Neural-network predictions for possibly hypothetical materials (not calculations).

When AuCaBaSb (F-43m, cubic) is calculated with ML-r²SCAN+rVV10, the F_vib including zero-point energy at 200 K is -33.2 meV per atom.

We ran ML-r²SCAN+rVV10 on Cs2Si3TeAs9S9 (P-1, triclinic) and found that its F_vib including zero-point energy at 200 K is 10.4 meV per atom.

We ran ML-r²SCAN+rVV10 on ThSnSeS3 (Pmn21) and found that its F_vib including zero-point energy at 200 K is 5.9 meV per atom.

We ran ML-r²SCAN+rVV10 on Ra2GeS4 (Pnma) and found that its F_vib including zero-point energy at 200 K is -1.3 meV per atom.

We ran ML-r2SCAN on Cd2Sb2Te7 (P-43m) and found that its F_vib including zero-point energy at 200 K is -28.4 meV per atom.

We ran ML-r2SCAN on Ca3Sr3Sb2N2 (Cmcm, orthorhombic) and found that its F_vib including zero-point energy at 200 K is 7.9 meV per atom.

When Ag2SrCaS2F2 (P4mm, tetragonal) is calculated with ML-r2SCAN, the F_vib including zero-point energy at 200 K is 6.9 meV per atom.

We ran ML-r2SCAN on Al6Zn4Si3Ag4P12N12 (I-42m, tetragonal) and found that its F_vib including zero-point energy at 200 K is 61.0 meV per atom.

We ran ML-r²SCAN+U+rVV10 on ErO(OH) (erbium oxyhydroxide) (Cmc2_1, orthorhombic) and found that its F_vib including zero-point energy at 200 K is 113.1 meV per atom.

When AlMgAgSe3 (Cm, monoclinic) is calculated with ML-r²SCAN+rVV10, the F_vib including zero-point energy at 200 K is 4.3 meV per atom.

When SrCaZnInBi2P5 (P21) is calculated with ML-r²SCAN+rVV10, the F_vib including zero-point energy at 200 K is 5.6 meV per atom.

We ran ML-r2SCAN on Zn2CO3F2 (Pbcn, orthorhombic) and found that its F_vib including zero-point energy at 200 K is 70.9 meV per atom.

We ran ML-r2SCAN on Ag2Bi2C2O4F6 (P2_1, monoclinic) and found that its F_vib including zero-point energy at 200 K is 45.0 meV per atom.

We ran ML-r²SCAN+U on K2NiO2 (I4/mmm) and found that its F_vib including zero-point energy at 200 K is 21.3 meV per atom.

We ran ML-r2SCAN on Ba2SrV3Si3O17 (C2/m) and found that its F_vib including zero-point energy at 200 K is 63.6 meV per atom.

We ran ML-r²SCAN+rVV10 on Ni3P2Se8 (P-3m1) and found that its F_vib including zero-point energy at 200 K is 10.0 meV per atom.